Predictions of a model fitted to DFT for possibly hypothetical materials (not calculations):

[ML-r2SCAN, quasi-harmonic to first order] MgZnO2 [#166]: mean linear thermal expansion coefficient at 300 K from r2SCAN = 12.3 ppm/K
[ML-r2SCAN meta-GGA] MoTc4BeCe2 [#140], (112)-oriented surface: electron work function = 3.31 eV
[ML-r2SCAN meta-GGA] crystalline Ag3Re gate on HfO2 (remark: a learned potential made the glass; this method failed a lab check): EWF = 4.22 eV
[ML-HSE06 + spin-orbit coupling] In0.3125Al0.25Ga0.4375As0.25P0.75–AlPSb (Sb content 75%) heterointerface on InP(001) (remark: this method failed a lab check): CBO (second layer relative to the first layer) = 0.19 eV
[ML-r2SCAN with HSE06's shift] a-Si0.6Y0.34Ca0.06OxNy (N/(N+O) = 0.58) (remark: a learned potential made the glass; this method failed a lab check): estimated Tauc-plot optical bandgap = 4.28 eV
[ML-r2SCAN meta-GGA] BaNa2Ho2Ag4I14 [#147]: high-frequency dielectric constant ε∞ = 4.13
[ML-r2SCAN with HSE06's shift] amorphous Ni41Al38Y21 oxide (remark: a learned potential made the glass; this method failed a lab check): estimated Tauc-plot optical bandgap = 4.49 eV
[ML-r2SCAN meta-GGA] Al4Ge3 [#81], (100)-oriented surface: electron work function = 4.55 eV